Machine-learning estimates, not calculations

formula  method  remark  work of separation [J m-2]
hexagonal Pt2Si3(0001)/tetragonal CrO2(101) junction  estimated r2SCAN+rVV10  -  2.4
orthorhombic PtGe(011)/body-centered cubic Ta(110) junction  estimated r2SCAN+rVV10  -  3.7
Cmc21 Ge2ON2(110) on C2/m As2Te3(001)  estimated r2SCAN+rVV10  -  0.6
P4132 Nb3Al2C(100) on Fm-3m KCl(100)  estimated r2SCAN+rVV10  this method failed a lab check: work of separation  0.6
orthorhombic CuSe2(010)/trigonal CaMg2N2(0001) junction  estimated r2SCAN+rVV10  this method failed a lab check: work of separation  0.7
hexagonal ZrNi3(10-10)/A15 Cr3Si(100) junction  estimated r2SCAN+rVV10  -  4.5
Fe(110) bonded to B-terminated W2B(001)  estimated r2SCAN+rVV10  this method has passed no lab check, and failed one on pairs that react  4.7
tetragonal ZrAl3(001)/cubic Ca(110) junction  estimated r2SCAN+rVV10  -  1.7
trigonal IrGe4(0001)/monoclinic MoO2(010) junction  estimated r2SCAN+rVV10  -  1.2
cubic K2Se(111)/hexagonal BeO(0001)B junction  estimated r2SCAN+rVV10  -  1.3
tetragonal Si3Ge(112) [diamond structure (110)]/mullite-type Bi2Al4O9(100) junction  estimated r2SCAN+rVV10  -  1
Im-3m Nb(110) on Pm-3m TmTl(111)  estimated r2SCAN+rVV10  -  2.6
ReO3-type UO3(100)/monoclinic Al2O3(100) junction  estimated r2SCAN+rVV10  -  0.6
D8m W5Si3(110)/orthorhombic P2O5(100) junction  estimated r2SCAN+rVV10  this method failed a lab check: work of separation  0.7
hexagonal WSe2(0001)/rhombohedral LiCoO2(10-14) junction  estimated r2SCAN+rVV10  -  0.5
D019 Ti3Al(0001)/rhombohedral Bi2Te3(0001) junction  estimated r2SCAN+rVV10  this method failed a lab check: work of separation  2
Cmcm CaAg(010) on Fm-3m Ir(100)  estimated r2SCAN+rVV10  -  3.2
Fm-3m Ir2P(110) on Cc Ga2Se3(010)  estimated r2SCAN+rVV10  this method failed a lab check: work of separation  1.6
body-centered cubic Na(110)/trigonal SrGeTeO6(11-20) junction  estimated r2SCAN+rVV10  this method failed a lab check: work of separation  2.3
cubic V3Sb(100)/orthorhombic ZrGe2(010) junction  estimated r2SCAN+rVV10  -  3.3
P4/mmm TiAl(001) on Pm-3m RbAu(110)  estimated r2SCAN+rVV10  this method failed a lab check: work of separation  1.7
hexagonal close-packed Lu(0001)/CsCl-type TiTc(110) junction  estimated r2SCAN+rVV10  -  3.7
cubic TbHg(110)/hexagonal Zn(0001) junction  estimated r2SCAN+rVV10  -  1.8
Cmcm TiSi2(010) on Pnma Ni2Si(001)  estimated r2SCAN+rVV10  -  3.7
CsCl-type VTc(100)/B1 KF(100) junction  estimated r2SCAN+rVV10  this method failed a lab check: work of separation  0.5
Fm-3m Rh(111) on C2/m Nb6C5(11-1)  estimated r2SCAN+rVV10  -  4.2
Pm-3m TbMg(110) on Fm-3m CeO2(110)  estimated r2SCAN+rVV10  this method failed a lab check: work of separation  2.7
Pm-3m YbHg(111) on Cmcm ZrSi2(010)  estimated r2SCAN+rVV10  -  2.1
cubic PrN(100)/hexagonal AlN(11-20) junction  estimated r2SCAN+rVV10  -  2.5
In(101) bonded to SrO(110)  estimated r2SCAN+rVV10  this method failed a lab check: a work of adhesion's change between two substrates  1.3
P6/mmm YB2(11-20) on I41/a CaWO4(112)  estimated r2SCAN+rVV10  this method failed a lab check: work of separation  1.1
body-centered cubic W(110)/orthorhombic SiSe2(010) junction  estimated r2SCAN+rVV10  this method failed a lab check: work of separation  2.1